Surrogate-model predictions

The Sr–Re complex (SrB–ReB) in hexagonal boron nitride was studied in ML-HSE06, where its binding energy of the complex (($\mathrm{Re_{B}}$–$\mathrm{Sr_{B}}$)[-] formed from $\mathrm{Re_{B}}$[0] + $\mathrm{Sr_{B}}$[-], positive means attraction) equals 1.09 eV.

Within ML-predicted HSE06, the Ga–W complex ($\mathrm{Ga_{i}}$–$\mathrm{W_{Ga}}$) in gallium arsenide (remark: shallow levels aren't counted) is found to have a trap level E$_{t}$ − E$_{v}$ (3+/2+) of 0 eV.

The Ta–Na complex (TaHf–NaHf) in ferroelectric orthorhombic hafnium oxide was studied in ML-estimated HSE06, where its binding energy of the complex (E$_{F}$ = E$_{v}$ + E$_{g}$/2, positive means attraction) equals 0.77 eV.

Within ML-HSE06, the Se–Be complex (SeSi–BeC) in 4H-silicon carbide (remark: shallow levels aren't counted) is found to have a trap level E$_{t}$ − E$_{v}$ (-/2-) of 3.13 eV.

Within surrogate HSE06, the Y–As complex (YIn–AsO) in cubic indium oxide is found to have a binding energy of the complex (($\mathrm{As_{O}}$–$\mathrm{Y_{In}}$)[5+] formed from $\mathrm{As_{O}}$[5+] + $\mathrm{Y_{In}}$[0], positive means attraction) of 0.13 eV.

The O–C complex ($\mathrm{O_{i}}$–$\mathrm{C_{i}}$) in monoclinic gallium oxide was studied in ML-estimated HSE06, where its binding energy of the complex (E$_{F}$ = E$_{v}$ + E$_{g}$/2, positive means attraction) equals 0.84 eV.

B on C's site next to Pd on C's site in C (Fd-3m) was studied in ML-predicted HSE06, where its binding energy of the complex (($\mathrm{B_{C}}$–$\mathrm{Pd_{C}}$)[2-] formed from $\mathrm{B_{C}}$[-] + $\mathrm{Pd_{C}}$[-], positive means attraction) equals -1.05 eV.

Within surrogate HSE06, the vacancy–Fe complex (VO–FeAl) in sapphire (alumina) is found to have a binding energy of the complex (($\mathrm{Fe_{Al}}$–$\mathrm{V_{O}}$)[2-] formed from $\mathrm{Fe_{Al}}$[2-] + $\mathrm{V_{O}}$[0], positive means attraction) of 1.64 eV.

The Fe–vacancy complex ($\mathrm{Fe_{i}}$–$\mathrm{V_{Zr}}$) in monoclinic zirconia was studied in estimated HSE06 (remark: shallow levels aren't counted), where its trap level E$_{t}$ − E$_{v}$ (2+/+) equals 1.15 eV.

The Li–Li complex ($\mathrm{Li_{i}}$–$\mathrm{Li_{Al}}$) in aluminum nitride was studied in estimated HSE06, where its binding energy of the complex (($\mathrm{Li_{Al}}$–$\mathrm{Li_{i}}$)[0] formed from $\mathrm{Li_{Al}}$[-] + $\mathrm{Li_{i}}$[+], positive means attraction) equals 1.38 eV.

Within surrogate r2SCAN, vacancy-mediated Si diffusion on the Ga sublattice in gallium antimonide (+2 charge state) is found to have a migration barrier of 1.88 eV.

The vacancy–Y complex (VS–YMo) in 2H-molybdenum disulfide (P6$_{3}$/mmc) was studied in ML-HSE06, where its binding energy of the complex (($\mathrm{Y_{Mo}}$–$\mathrm{V_{S}}$)[-] formed from $\mathrm{Y_{Mo}}$[-] + $\mathrm{V_{S}}$[0], positive means attraction) equals 0.53 eV.

Within surrogate HSE06, the Ni–Li complex ($\mathrm{Ni_{i}}$–$\mathrm{Li_{Ge}}$) in rutile germanium dioxide (remark: shallow levels aren't counted) is found to have a trap depth E$_{c}$ − E$_{t}$ (+/0) of 3.13 eV.

Within ML-HSE06, the Na–N complex ($\mathrm{Na_{i}}$–$\mathrm{N_{Si}}$) in silicon (remark: shallow levels aren't counted) is found to have a trap level E$_{t}$ − E$_{v}$ (+/0) of 0.07 eV.

Within ML-estimated HSE06, Al on Cd's site next to F on Te's site in zinc-blende CdTe (F-43m) is found to have a binding energy of the complex (neutral pair from neutral constituents, positive means attraction) of 0.72 eV.

The Ni–B complex ($\mathrm{Ni_{i}}$–$\mathrm{B_{Ga}}$) in gallium phosphide was studied in estimated HSE06, where its binding energy of the complex (($\mathrm{B_{Ga}}$–$\mathrm{Ni_{i}}$)[0] formed from $\mathrm{B_{Ga}}$[0] + $\mathrm{Ni_{i}}$[0], positive means attraction) equals 0.27 eV.